Estimated by a model fitted to DFT

estimated r²SCAN run on GaP in F-43m, Hf migration by the interstitial mechanism, zinc-blende, charge +2 finished: migration barrier = 1.58 eV
estimated HSE06 run on 4H-silicon carbide in P63mc, F_i-K_i pair finished: complex binding energy for E_F at midgap (energy cost of separating the pair) = 0.88 eV
surrogate HSE06 run on monoclinic gallia, N_O-Ni_i pair finished: complex binding energy for (N_O–Ni_i)^{+1} from N_O^{0} + Ni_i^{+1} (energy cost of separating the pair) = 1.36 eV
surrogate HSE06 run on zinc-blende aluminum arsenide in F-43m, V_Al-mediated C_Al diffusion, q = -2 finished: migration barrier = 2.71 eV
ML-estimated HSE06 run on ordered Hf0.5Zr0.5O2 in Pc, N_O-S_O pair, ordered alloy structure (remark: shallow levels aren't counted) finished: transition level (+1/-1) above E_v = 2.87 eV
ML-HSE06 run on zinc-blende gallium(III) arsenide in F-43m, Ag_Ga-Cu_Ga pair (remark: shallow levels aren't counted) finished: triple acceptor level (-2/-3) above E_v = 0.87 eV
estimated HSE06 run on anatase titania in I41/amd, V_Ti-mediated Be_Ti diffusion, q = -6 finished: migration barrier = 1.91 eV
ML-predicted r²SCAN run on Cu2O in Pn-3m, Hf migration by the interstitial mechanism, cuprite, charge +4 finished: migration barrier = 1.07 eV
surrogate HSE06 run on wurtzite zinc(II) oxide, Fe_i-Li_i pair finished: complex binding energy for (Fe_i–Li_i)^{+3} from Fe_i^{+2} + Li_i^{+1} (energy cost of separating the pair) = -0.77 eV
ML-HSE06 run on rhombohedral lanthanum aluminum oxide, Ca_La-N_O pair (remark: shallow levels aren't counted) finished: transition level (+2/-1) above E_v = 1.59 eV
ML-HSE06 run on α-aluminium oxide, W_Al-Cl_i pair (remark: shallow levels aren't counted) finished: triple acceptor level (-2/-3) above E_v = 7.77 eV
estimated HSE06 run on tetragonal SrTiO3 in I4/mcm, Al on Ti's site next to Ta on Sr's site (remark: shallow levels aren't counted) finished: double donor level (+2/+1) above E_v = 2.87 eV